Surrogate-model predictions

| formula | symmetry | case | theory | remark | result |
|---|---|---|---|---|---|
| silicon | - | 1NN complex of interstitial Co with the As_Si substitutional defect | surrogate HSE06 | - | binding energy (positive if they attract) (As_Si(+1) + Co_i(+1) → As_Si–Co_i(+2)) -0.51 eV |
| 3C-SiC | - | complex of one Fe atom in an interstitial position and N on the C sublattice at nearest-neighbour separation | estimated HSE06 | - | binding energy with pair and constituents neutral 0.17 eV |
| C | Fd-3m | +1 state of W atom at an interstitial site, diamond-cubic | estimated r2SCAN | - | migration barrier 2.96 eV |
| β-Ga2O3 | - | single Na atom replacing Ga adjacent to the O vacancy | ML-estimated HSE06 | shallow levels aren't counted | +1/0 ionization level above the VBM 0.76 eV |
| bulk 2H-MoS2 | - | Ga-on-Mo substitution paired with substitutional Se on the S site at nearest-neighbour distance | ML-estimated HSE06 | shallow levels aren't counted | energy of the -1/-2 transition above the valence band top 0.58 eV |
| polar orthorhombic HfO2 | - | In(Hf) diffusing via V(Hf), q = -5 | ML-estimated r2SCAN | - | migration barrier 2.36 eV |
| h-BN | - | Be on B's site next to interstitial Co | estimated HSE06 | - | reaction energy gain for Be_B(-1) + Co_i(+2) → Be_B–Co_i(+1) 2.97 eV |
| bixbyite In2O3 | - | Ge on In's site next to Ge on In's site | ML-predicted HSE06 | - | binding energy (positive if they attract) (Ge_In(+1) + Ge_In(+1) → Ge_In–Ge_In(+2)) -0.3 eV |
| zincite (ZnO) | - | 1NN complex of a single O interstitial with the V_Zn defect | ML-HSE06 | - | binding energy (positive if they attract) (v_Zn(-1) + O_i(0) → v_Zn–O_i(-1)) 1.46 eV |
| beta-Si3N4 | - | Sn at a site normally held by Si immediately neighbouring Be occupying one Si site | ML-HSE06 | - | binding energy (positive if they attract) (Be_Si(-2) + Sn_Si(-2) → Be_Si–Sn_Si(-4)) -1.39 eV |
| rhombohedral perovskite LaAlO3 | - | Cr interstitial beside substitutional Mo on the Al sublattice | ML-predicted HSE06 | - | binding energy at E_F = the conduction band's bottom 0.91 eV |
| bixbyite Y2O3 | - | In on Y's site next to Si on Y's site | ML-estimated HSE06 | shallow levels aren't counted | -1/-2 level relative to the VBM 5.18 eV |